Estimated by a model fitted to DFT

| Compound | Method | Remark | Work of separation [J/m²] |
|---|---|---|---|
| ThTe(110) [Pm$\bar{3}$m] on a Ti$_3$AlC(100) [Pm$\bar{3}$m] substrate | ML-predicted r2SCAN+rVV10 | - | 2.14 |
| TiTe$_2$(0001) [P$\bar{3}$m1] on a NiSb$_2$(010) [Pnnm] substrate | ML-predicted r2SCAN+rVV10 | - | 0.39 |
| Nb$_4$O$_5$(201) [P4$_2$/nmc] on a CaO$_2$(001) [I4/mmm] substrate | ML-predicted r2SCAN+rVV10 | this method failed a lab check: work of separation | 3.76 |
| Ni$_3$N(11$\bar{2}$1) [P6$_3$22] on a Ru(10$\bar{1}$1) [P6$_3$/mmc] substrate | ML-predicted r2SCAN+rVV10 | - | 5.2 |
| CuInSe$_2$(110) [I$\bar{4}$2d] on a CaS(100) [Fm$\bar{3}$m] substrate | ML-predicted r2SCAN+rVV10 | - | 0.56 |
| Pm-3m ThTe(100) on Cmcm YGe(001) | ML-predicted r2SCAN+rVV10 | - | 2.26 |
| TiSi$_2$(021) [Cmcm] on a Pt$_2$Si(101) [I4/mmm] substrate | ML-predicted r2SCAN+rVV10 | - | 2.68 |
| CuTe(001) [Pmmn] on a HfB$_2$(10$\bar{1}$1) [P6/mmm] substrate | ML-predicted r2SCAN+rVV10 | - | 0.87 |
| WSi$_2$(110) [I4/mmm] on a ScSi(010) [Cmcm] substrate | ML-predicted r2SCAN+rVV10 | - | 2.95 |
| Pt$_3$Sn(111) deposited on baryte-type BaSO$_4$(100) | ML-predicted r2SCAN+rVV10 | this method failed a lab check: a work of adhesion's change between two substrates | 0.49 |
| Fm-3m TiN(100) on P63/mmc Tc(0001) | ML-predicted r2SCAN+rVV10 | - | 2.9 |
| Ca$_4$P$_2$O(001) [I4/mmm] on a ZnTe(100) [F$\bar{4}$3m] substrate | ML-predicted r2SCAN+rVV10 | - | 0.94 |
| Cu$_2$GeS$_3$(010) [Cc] on a ZnTe(110) [F$\bar{4}$3m] substrate | ML-predicted r2SCAN+rVV10 | - | 0.35 |
| TiAl$_3$(001) [I4/mmm] on a K(100) [Im$\bar{3}$m] substrate | ML-predicted r2SCAN+rVV10 | - | 0.89 |
| Cmcm NiB(110) on Pm-3m YPt3(100) | ML-predicted r2SCAN+rVV10 | - | 3.92 |
| Immm Sr2PdO3(001) on Cmcm CaSO4(100) | ML-predicted r2SCAN+rVV10 | - | 0.52 |
| Ta$_2$C(0001) [P$\bar{3}$m1] on a LaMg(111) [Pm$\bar{3}$m] substrate | ML-predicted r2SCAN+rVV10 | - | 2.63 |
| ScAlO$_3$(100) [Pnma] on a B$_6$P(10$\bar{1}$1) [R$\bar{3}$m] substrate | ML-predicted r2SCAN+rVV10 | - | 2.35 |
| Ni$_3$Sn$_4$(100) [C2/m] on a CeO$_2$(110) [Fm$\bar{3}$m] substrate | ML-predicted r2SCAN+rVV10 | this method failed a lab check: work of separation | 1.6 |
| Ga$_2$O$_3$(0001) [R$\bar{3}$c] on a SrCuAs(0001) [P6$_3$/mmc] substrate | ML-predicted r2SCAN+rVV10 | - | 1.65 |
| Sr$_2$NI(0001) [R$\bar{3}$m] on a HgF$_2$(111) [Fm$\bar{3}$m] substrate | ML-predicted r2SCAN+rVV10 | - | 0.29 |
| SrHg(110) [Pm$\bar{3}$m] on an YScO$_3$(001) [Pnma] substrate | ML-predicted r2SCAN+rVV10 | this method failed a lab check: work of separation | 1.38 |
| TiSe$_2$(0001) [P$\bar{3}$m1] on a TaB(010) [Cmcm] substrate | ML-predicted r2SCAN+rVV10 | - | 2.52 |
| Pm-3m VTc(110) on P21/c As2Se3(010) | ML-predicted r2SCAN+rVV10 | this method failed a lab check: work of separation | 2.41 |